The ML-estimated Young's modulus shown by Ti$_{0.19}$V$_{0.81}$C is 463 GPa.